| crystal | space group | theory | CBM effective mass [m_0] |
|---|---|---|---|
| Mn<sub>8</sub>H<sub>12</sub>Br<sub>4</sub>Se | P-1, no. 2 | ML-r²SCAN+rVV10 | 4.7 |
| Ag3Cr2TiO6 | P-1 | ML-r²SCAN+U | 0.99 |